Surrogate-model predictions for real and hypothetical materials (not first-principles results):

crystal & space group & theory & effective mass (holes) [m₀] \\
\hline
LaCuSeS & P21/c & ML-r2SCAN+rVV10 & 0.7 \\
Li₄PbMnO₆ & P1̄ & ML-r2SCAN+U & 4 \\
Li2Lu2MgSnS7 & P-42m & ML-DFT-r2SCAN & 1.3 \\
KVRe₇Ag₁₄Cl₄₆ & R3̄ & ML-r2SCAN+rVV10 & 6 \\
BiAlCo2S6 & P21/m & ML-DFT-r2SCAN & 1.1 \\
SrAu2SnS4 & P3m1 & ML-DFT-r2SCAN & 0.9 \\
C14H8O2Cu2Br2 & P-1 & ML-r2SCAN+rVV10 & 6 \\
Se₂Mg(AsO₄)₂ & Cm & ML-DFT-r2SCAN & 3.2 \\